Machine-learning estimates, not calculations

surrogate HSE06 gives V_C-mediated Ru_C diffusion in 4H-SiC (2- charge state) a migration barrier of 4.2 eV.